Ca2Cu4Te3Se in P-1 by ML-r2SCAN meta-GGA => effective mass (holes) 0.49 m_0
AgNbO₄ in P2₁/m by ML-r2SCAN meta-GGA => effective mass (holes) 1.98 m_0
Sr₂SiSe₃S₂ in P4₁22 by ML-r2SCAN+rVV10 => effective mass (holes) 1.49 m_0
Pb₂Pt₃O₈ in R3̄m by ML-r2SCAN meta-GGA => effective mass (holes) 1.38 m_0
Bi2In3S7 in C2/m by ML-r2SCAN+rVV10 => effective mass (holes) 1.78 m_0
ZnBeSe₂ in Pmn2₁ by ML-r2SCAN meta-GGA => effective mass (holes) 0.58 m_0
ordered Hg₀.₅Cd₀.₅Br₂ in R3̄m by ML-r2SCAN+rVV10 => effective mass (holes) 1.93 m_0
KRb4ScAs2H2O16 in Ibam by ML-r2SCAN meta-GGA => effective mass (holes) 19.6 m_0